Estimated by a model fitted to DFT

Within ML-predicted hybrid DFT (HSE06), carbon at the oxygen position next to scandium at the tin position in cassiterite (O2Sn) is found to have an E_bind (> 0 is attractive) for neutral defects of 3.15 eV.

Copper at the titanium position next to chlorine in an interstitial position in rutile (O2Ti) was studied in surrogate hybrid DFT (HSE06), where its E_bind (> 0 is attractive) for neutral defects equals 2.36 eV.